Crystal, Symmetry, System, Method, Remark, Result
Nd3Cu4Sn4, Immm, (111) surface, ML-DFT (r2SCAN), -, E_vac − EF 3.81 eV
orthorhombic arsenic anhydride, Fdd2, "F on the O site (FO), Δμ at the growth limit of lowest defect ΔHf", ML-r2SCAN with HSE06 band edges, further charges may be stable, formation energy with the Fermi level at midgap 0.25 eV
LaPd5 on β-Ga2O3(001), -, -, ML-r2SCAN with HSE06 band edges, this method failed a lab check, n-type Schottky barrier 0.42 eV
tetragonal Al2NiIr2AuZn2, P-4m2, -, ML-DFT (r2SCAN), -, estimated bandgap 0.00 eV
rhombohedral TmOBr, R-3m, -, ML-GW (G₀W₀@r2SCAN), 4f levels left out, estimated bandgap 6.17 eV
tetragonal nickel platinum silicide NiPt15Si8(0 0 1), I-4m2, -, ML-DFT (r2SCAN), -, E_vac − EF 5.07 eV
"argon (110)/ferric oxide (10-11) junction, lattice match 3", -, -, ML-r2SCAN+rVV10 with HSE06 band edges, -, ΔEv (Ar relative to Fe2O3) -3.92 eV
glaserite-type Na2BaMg(PO4)2, P-3m1, -, ML-DFT (r2SCAN), -, hole eff. mass 3.16 mₑ